# Output of a DFT surrogate for real and hypothetical materials (not first-principles results)

[ML-r²SCAN] Sn₄Eu₇Ca₁₅ in P4/nmm, #129: ΔHf = -0.3 eV atom⁻¹
[ML-HSE] VSnRbO₅(100) in C2/c, #15, from the bulk band edges: VBM depth below vacuum = 7.5 eV
[ML-r2SCAN+rVV10 with HSE06 band edges] Fm-3m Cu(111) on P212121 Ag2GeO3(011) (remark: this method failed a lab check): n-type SBH = 0.1 eV
[ML-r²SCAN] VScGe in I4/mmm, #139: estimated band gap = 0.0 eV
[ML-RPBE] SnW₄C₃(101̄3) in P6₃/mmc, #194: Ead of H using RPBE = -0.6 eV
[ML-r2SCAN with HSE06 band edges] GaCuO₂ in R3̄m, #166, O vacancy, in the growth regime where the defect forms most readily (remark: further charges may be stable): formation energy for EF in the middle of the band gap = 3.3 eV
[ML-HSE] LaScO3 in R-3c, La on Sc's site (remark: further charges may be stable): trap level Et − Ev (+1/0) = 0.6 eV
[ML-r2SCAN+rVV10 with HSE06 band edges] MoS₂ in R3m, #160, C-for-S substitution (remark: further charges may be stable): trap level Et − Ev (0/−1) = 0.4 eV
[ML-r²SCAN] kesterite InZn₂CuS₄: average LTC at room temperature excluding isotope scattering, from r2SCAN Boltzmann transport calculations = 13 W m-1 K-1
[ML-HSE] Cs4BaSn3Se9 in R3: ion-clamped dielectric constant = 4.5
[ML-r2SCAN+rVV10] FeYBaSe₄ in P1̄, #2: mh* = 1.3 m₀
[ML-r2SCAN+D3] amorphous Ge-As-Si (26 at.% As and 13 at.% Si, balance Ge) (remark: a learned potential made the glass): formation energy = -0.1 eV atom⁻¹